Surrogate-model predictions (not simulated directly).

Calculations on the (211) surface plane of calcium scandium selenide CaSc₂Se₄ (space group #227) with ML-r2SCAN+rVV10 yield a surface energy of 0.8 J/m2.
With ML-r2SCAN with HSE06 band edges, we obtain for TiNiGa on BP(110) (remark: this method failed a lab check) an electron barrier of 1.3 eV.
With ML-DFT-r2SCAN, we obtain for Sc2PtAu (space group Fm-3m) a plasma frequency of 6.3 eV.
With ML-DFT-r2SCAN, we obtain for ordered Hf₀.₅Zr₁.₅C(100) (space group #212) a work function of 3.5 eV.